Estimates, from a fitted model

For each compound: ML-estimated forbidden gap [eV]; ML-estimated thermal conductivity [W/(m K)]
SrMg$_{0.3}$Eu$_{0.7}$SnS$_{4}$ (Fdd2, orthorhombic) is 2.0, 0.96
InAs$_{0.08}$P$_{0.92}$ (F$\bar{4}$3m, cubic) is 1.3, 21.7
tin cadmium iodide Sn$_{0.87}$Cd$_{0.13}$I$_{2}$ is 2.2, 0.430
lutetium copper manganese oxide LuCu$_{0.75}$Mn$_{0.25}$O$_{3}$ is 1.1, 3.16
HgErAsTeSe$_{3}$ is 1.4, 0.480
AsGaGd4S9 is 2.4, 0.92
Cu$_{3}$TiAgS$_{3}$Se is 1.5, 0.90
Yb2Sm3S3I6Br3 is 2.0, 0.69
beryllium magnesium phosphide Be$_{0.8}$Mg$_{2.2}$P$_{2}$ (P4$_{2}$/nmc, tetragonal) is 1.9, 5.2
Ge0.9Si0.1O2 is 5.1, 8.0
Mn2Os2O7 is 0.62, 5.5
CaEu$_{2}$H$_{8}$Ni is 1.6, 3.71
sodium palladium copper selenide Na$_{2}$Pd$_{0.5}$Cu$_{0.5}$Se$_{2}$ (Cmc2$_{1}$, orthorhombic) is 1.3, 0.96
CuGa0.58In0.42Te2 is 1.1, 3.72
Te$_{0.02}$S$_{0.98}$ is 2.6, 1.58
PbBi$_{0.5}$Al$_{0.5}$O$_{2}$Br is 2.9, 0.83
indium selenide In$_{0.25}$Se$_{0.75}$ is 1.4, 1.02
CsSrPSe$_{4}$ is 2.8, 0.75
MoBr$_{6}$H$_{8}$N$_{2}$ (Fm$\bar{3}$m, cubic) is 1.9, 1.35
cadmium mercury selenide Cd$_{0.94}$Hg$_{0.06}$Se is 1.5, 3.05
Ba2HgTe3 is 1.5, 0.56
Rb$_{2}$Sb$_{8}$S$_{3}$ is 1.3, 0.80
praseodymium europium selenide Pr$_{2}$EuSe$_{4}$ is 1.4, 1.07
N$_{2}$H$_{8}$Cr$_{2}$S$_{0.42}$O$_{6.58}$ is 3.0, 2.07